Output of a DFT surrogate (not first-principles results).

formula; symmetry; case; functional; result
Y4Ge2O11; P-1; -; ML-DFT (r2SCAN); longitudinal sound velocity 6.37 km s⁻¹
Pb4ZrHf3S12; I4mm; neutral Pb vacancy, Pb-rich; ML-DFT (r2SCAN); defect formation energy without geometry optimisation 3.33 eV